Values estimated by a neural network for materials that may not exist.

AgMg(110)/Ti-terminated Ti5Si3(0001) (Mn5Si3 structure) interface by ML-r²SCAN+rVV10 (remark: this method failed a lab check) => work of separation 2.19 J/m²
Zn(0001)/Pb-terminated PbTiO3(100) (tetragonal perovskite structure) interface by ML-r²SCAN+rVV10 (remark: this method failed a lab check) => work of separation 0.58 J/m²
AgMg(110) on Ni2Si(210) (Co2Si structure) by ML-r²SCAN+rVV10 (remark: this method failed a lab check) => work of separation 2.58 J/m²
In(101)/MoSi2(110) (molybdenum disilicide structure) interface by ML-r²SCAN+rVV10 (remark: this method failed a lab check) => work of separation 1.75 J/m²
Ag(001) on B-ended W2B(001) (CuAl2 structure) by ML-r²SCAN+rVV10 (remark: this method failed a lab check) => work of separation 2.39 J/m²
Ca(111)/B-terminated TiB2(0001) (aluminium diboride structure) interface by ML-r²SCAN+rVV10 (remark: this method failed a lab check) => work of separation 3.76 J/m²
Ir(111)/B-terminated Ta2B(001) (CuAl2 structure) interface by ML-r²SCAN+rVV10 (remark: this method failed a lab check) => work of separation 5.40 J/m²
Cu3Au(111)/Al2O3(100) (β-gallia structure) interface by ML-r²SCAN+rVV10 (remark: this method failed a lab check) => work of separation 0.56 J/m²
Tl(0001)/LaAlO3(11−20) (rhombohedral perovskite structure) interface by ML-r²SCAN+rVV10 (remark: this method failed a lab check) => work of separation 0.54 J/m²
Ta(110)/LaInO3(100) (orthorhombic perovskite structure) interface by ML-r²SCAN+rVV10 (remark: this method failed a lab check) => work of separation 3.28 J/m²
CoAl(110) on ReB2(10−10) (rhenium diboride structure) by ML-r²SCAN+rVV10 (remark: this method failed a lab check) => work of separation 4.47 J/m²
AgMg(110) on NiSi2(110) (fluorite structure) by ML-r²SCAN+rVV10 (remark: this method failed a lab check) => work of separation 2.06 J/m²